Surrogate-model predictions

crystal & symmetry & system & method & migration barrier [eV] \\
\hline
4H-SiC & P6$_3$mc & interstitial vanadium diffusion, neutral & estimated HSE06 & 2.81 \\